Surrogate-model predictions

rhombohedral Ni3C(10-14)/cubic Fe(110) stack by ML-estimated r²SCAN+rVV10 -> work of separation 4.52 J m-2
tetragonal WSi2(001)/cubic NiAl(110) stack by ML-estimated r²SCAN+rVV10 -> work of separation 3.04 J m-2
tetragonal MoO2(100)/fcc Ac(100) stack by ML-estimated r²SCAN+rVV10 -> work of separation 2.66 J m-2
cubic LaS(100)/cubic CaO(100) stack by ML-estimated r²SCAN+rVV10 (remark: this method failed a lab check: work of separation) -> work of separation 0.6 J m-2
orthorhombic GeS(100)/orthorhombic KCuO2(010) stack by ML-estimated r²SCAN+rVV10 -> work of separation 0.23 J m-2
Pbcn V2C(111) on I4/mmm Ca4Sb2O(001) by ML-estimated r²SCAN+rVV10 (remark: this method failed a lab check: work of separation) -> work of separation 1.52 J m-2
monoclinic TaSb2(20-1)/monoclinic Pd5B2(100) stack by ML-estimated r²SCAN+rVV10 -> work of separation 2.37 J m-2
monoclinic TaSb2(10-1)/rhombohedral Fe2O3(01-12) stack by ML-estimated r²SCAN+rVV10 (remark: this method failed a lab check: work of separation) -> work of separation 0.68 J m-2
orthorhombic CaAg(001)/TiSi2(001) (Cmcm) stack by ML-estimated r²SCAN+rVV10 -> work of separation 1.69 J m-2
orthorhombic CuTe(001)/tetragonal W5Si3(110) stack by ML-estimated r²SCAN+rVV10 -> work of separation 1.52 J m-2
hexagonal NbB2(0001)/scheelite-type CaZnF4(101) stack by ML-estimated r²SCAN+rVV10 (remark: this method failed a lab check: work of separation) -> work of separation 2.01 J m-2
hexagonal Ho(0001)/orthorhombic Ni2Ge(101) stack by ML-estimated r²SCAN+rVV10 -> work of separation 3.47 J m-2
hexagonal CdSe(11-20)/tetragonal SnO2(110) stack by ML-estimated r²SCAN+rVV10 -> work of separation 0.59 J m-2
bcc Ta(110)/rock-salt NiO(100) stack by ML-estimated r²SCAN+rVV10 (remark: this method failed a lab check: work of separation) -> work of separation 1.52 J m-2
Cmce Ga(001) on Fm-3m Co2MnSi(110) by ML-estimated r²SCAN+rVV10 -> work of separation 2.66 J m-2
cubic YMg(110)/cubic ZrC(100) stack by ML-estimated r²SCAN+rVV10 -> work of separation 2.08 J m-2
Cu(001) on top of PtCoO2(11−20) by ML-estimated r²SCAN+rVV10 (remark: this method has passed no lab check, and failed one on pairs that react) -> work of separation 2.34 J m-2
Pnma Ir2Si(100) on P42/nmc HfO2(100) by ML-estimated r²SCAN+rVV10 (remark: this method failed a lab check: work of separation) -> work of separation 1.97 J m-2
monoclinic NdS2(100)/rhombohedral Ba2NF(10-14) stack by ML-estimated r²SCAN+rVV10 -> work of separation 1.11 J m-2
monoclinic TaAs2(20-1)/cubic PtAl(100) stack by ML-estimated r²SCAN+rVV10 -> work of separation 1.97 J m-2
P6/mmm YCu5(0001) on I4/mcm CuAl2(110) by ML-estimated r²SCAN+rVV10 -> work of separation 3.51 J m-2
Pnma SrCaGe(001) on Pnnm FeP2(010) by ML-estimated r²SCAN+rVV10 -> work of separation 1.55 J m-2
Sr(001) on NaTaO3(001) (orthorhombic perovskite structure) by ML-estimated r²SCAN+rVV10 (remark: this method failed a lab check: a work of adhesion's change between two substrates) -> work of separation 1.12 J m-2
cubic ScAl3(110)/hexagonal PtSn(10-11) stack by ML-estimated r²SCAN+rVV10 -> work of separation 3.01 J m-2
Pnma SrRuO3(100) on Im-3m Nb(110) by ML-estimated r²SCAN+rVV10 -> work of separation 3.46 J m-2
NaTl-type LiGa(100)/tetragonal ZrO2(100) stack by ML-estimated r²SCAN+rVV10 (remark: this method failed a lab check: work of separation) -> work of separation 1.21 J m-2
rhombohedral Ni3S2(10-11)/tetragonal W2B(001) stack by ML-estimated r²SCAN+rVV10 -> work of separation 3.9 J m-2
Pmmn Cu3Sn(001) on Fm-3m LiF(100) by ML-estimated r²SCAN+rVV10 (remark: this method failed a lab check: work of separation) -> work of separation 0.32 J m-2
tetragonal FePd(001)/cubic ZnS(110) stack by ML-estimated r²SCAN+rVV10 (remark: this method failed a lab check: work of separation) -> work of separation 1.86 J m-2
hexagonal Co(0001)/cubic MgAg(110) stack by ML-estimated r²SCAN+rVV10 -> work of separation 2.77 J m-2
hexagonal NbN(10-10)/cubic BeSe(100) stack by ML-estimated r²SCAN+rVV10 (remark: this method failed a lab check: work of separation) -> work of separation 0.9 J m-2
Pnma SrNbO3(100) on Cmm2 V2MoO8(010) by ML-estimated r²SCAN+rVV10 (remark: this method failed a lab check: work of separation) -> work of separation 3.08 J m-2